Estimates for ideal, clean interfaces

crystal  functional  remark  work of separation [J/m²]
Al(111)/Si$_{2}$N$_{2}$O(010) (sinoite type) stack  ML-predicted r²SCAN+rVV10  this method failed its lab check  1.91
P6$_{4}$22 TaSi$_{2}$(10$\bar{1}$1)/P4$_{2}$/mnm ZnF$_{2}$(100) interface  ML-predicted r²SCAN+rVV10  this method failed a lab check: work of separation  1.25
I4/mmm Y$_{2}$BiO$_{2}$(101)/R3m InSe(0001) interface  ML-predicted r²SCAN+rVV10  this method failed a lab check: work of separation  0.56
Cmcm SrSn(010)/Fm$\bar{3}$m Ag(100) interface  ML-predicted r²SCAN+rVV10  -  1.16
P$\bar{3}$m1 Sc$_{2}$C(0001)/Fm$\bar{3}$m VN(100) interface  ML-predicted r²SCAN+rVV10  -  3.22
Fm$\bar{3}$m Mg$_{2}$Si(111)/Fm$\bar{3}$m ScN(100) interface  ML-predicted r²SCAN+rVV10  -  0.84
P6$_{3}$/mmc LaSeF(10$\bar{1}$2)/P6$_{3}$mc BeO(10$\bar{1}$0) interface  ML-predicted r²SCAN+rVV10  -  1.2
Co(0001) on BaWO4(001) (scheelite structure)  ML-predicted r²SCAN+rVV10  this method failed a lab check: a work of adhesion's change between two substrates  0.76
I41/amd GdVO4(110) on P-3m1 CaMg2N2(0001)  ML-predicted r²SCAN+rVV10  -  1.07
Pm-3m ThRh3(100) on Fm-3m LaH2(111)  ML-predicted r²SCAN+rVV10  -  3.52
Fm$\bar{3}$m Rh$_{2}$P(111)/I$\bar{4}$2d CuAlSe$_{2}$(101) interface  ML-predicted r²SCAN+rVV10  this method failed a lab check: work of separation  1.19
I4/mcm Mo5Ge3(101) on Im-3m Li(110)  ML-predicted r²SCAN+rVV10  -  2.17
I4$_{1}$/amd Sn(110)/I4/mmm Hf$_{3}$Te$_{2}$(001) interface  ML-predicted r²SCAN+rVV10  -  0.41
Pm-3n Nb3Pt(110) on P21212 Pd7Se4(010)  ML-predicted r²SCAN+rVV10  -  4.36
Cmmm Ta$_{5}$B$_{6}$(010)/P$\bar{3}$m1 MgBr$_{2}$(0001) interface  ML-predicted r²SCAN+rVV10  this method failed a lab check: work of separation  0.32
I$\bar{4}$2d SiO$_{2}$(101)/Fmmm Rb$_{2}$P$_{3}$(001) interface  ML-predicted r²SCAN+rVV10  -  0.98
Fm$\bar{3}$m ScSb(100)/Pnma Li$_{3}$PO$_{4}$(101) interface  ML-predicted r²SCAN+rVV10  this method failed a lab check: work of separation  0.52
P4/mbm YB$_{4}$(100)/P$\bar{6}$m2 NbN(10$\bar{1}$0) interface  ML-predicted r²SCAN+rVV10  -  2.1
Pm$\bar{3}$m ErMg(111)/Pnma YAlO$_{3}$(110) interface  ML-predicted r²SCAN+rVV10  this method failed a lab check: work of separation  2.23
I$\bar{4}$3d Cu$_{15}$Si$_{4}$(110)/Pm$\bar{3}$m Ca$_{3}$BiN(110) interface  ML-predicted r²SCAN+rVV10  this method failed a lab check: work of separation  1.59
Cmcm ScGe$_{2}$(010)/P6$_{3}$mc GaN(10$\bar{1}$0) interface  ML-predicted r²SCAN+rVV10  this method failed a lab check: work of separation  2.08
Fm$\bar{3}$m ZrN(100)/Pm$\bar{3}$m NdHg(111) interface  ML-predicted r²SCAN+rVV10  -  1.57
Fm$\bar{3}$m LaBi(100)/P$\bar{6}$2m Pt$_{2}$Ge(10$\bar{1}$1) interface  ML-predicted r²SCAN+rVV10  -  2.12
P$\bar{6}$m2 WN(10$\bar{1}$0)/R$\bar{3}$m NaScO$_{2}$(10$\bar{1}$1) interface  ML-predicted r²SCAN+rVV10  this method failed a lab check: work of separation  0.5